compound  method  remark  Young's modulus of elasticity [GPa]
amorphous Hf0.6Ti0.22La0.18O1.91  ML-r2SCAN+rVV10  a learned potential made the glass  126
amorphous Zr0.76Bi0.24O1.88  ML-r2SCAN+rVV10  a learned potential made the glass  109
amorphous Nb0.35Te0.34S0.31  ML-r2SCAN+rVV10  a learned potential made the glass  41.5
amorphous Hf0.83Si0.15Ga0.02O1.99  ML-r2SCAN+rVV10  a learned potential made the glass  135
amorphous Si–B–N (71 at.% Si, 10 at.% B and 19 at.% N, 2.603 g/cm3)  ML-r2SCAN+rVV10  a learned potential made the glass  149
amorphous Hf0.46Mg0.38Zr0.16O1.62  ML-r2SCAN+rVV10  a learned potential made the glass  141
amorphous Hf75Ga25 oxynitride with 16% N  ML-r2SCAN+rVV10  a learned potential made the glass  147
amorphous Ba0.72La0.28O1.14  ML-r2SCAN+rVV10  a learned potential made the glass  42.3
amorphous Co0.46Zr0.26Ni0.21Al0.07  ML-r2SCAN  a learned potential made the glass; the modulus is about 15% above a fully relaxed glass's  120
amorphous Ge0.64Mg0.23Ga0.13O1.705  ML-r2SCAN+rVV10  a learned potential made the glass  79
amorphous Nb0.49Hf0.36B0.15O2.17  ML-r2SCAN+rVV10  a learned potential made the glass  87
amorphous Ge0.27Se0.47S0.26  ML-r2SCAN+rVV10  a learned potential made the glass  13.1
amorphous Si67Sr22B11 oxynitride with 55% N  ML-r2SCAN+rVV10  a learned potential made the glass  107
amorphous Fe0.7Ni0.16B0.14  ML-r2SCAN  a learned potential made the glass; the modulus is about 15% above a fully relaxed glass's  155
amorphous Si0.44Ge0.37Al0.19O1.905  ML-r2SCAN+rVV10  a learned potential made the glass  61
amorphous Ga0.24Si0.14Se0.62  ML-r2SCAN+rVV10  a learned potential made the glass  25.5